Surrogate-model predictions for materials that may not exist (not calculations)

## Pr₂Be₂O₅ on top of Si
ML-r2SCAN with hybrid band edges results
remark: a learned potential made the glass; this method failed a lab check; 4f levels left out
electron barrier: 2.1 eV

## GaAl₃P₄ (space group P4̄3m), manganese incorporated on the gallium sublattice
ML-HSE06 results
remark: further charges may be stable
transition level above valence band (0/-1): 0.5 eV